Estimated by a model fitted to DFT

{"compound": "monoclinic HfO2", "system": "Ba_Hf-N_i pair", "method": "estimated HSE06", "remark": "shallow levels aren't counted", "location of ε(+3/+1) above the valence band edge [eV]": 0.85}